Machine-learning estimates, not calculations

P6/mmm VB$_{2}$ (10$\bar{1}$2)/P$\bar{3}$m1 TiSe$_{2}$ (0001) stack
functional: estimated r2SCAN+rVV10
work of separation: 1.49 J/m²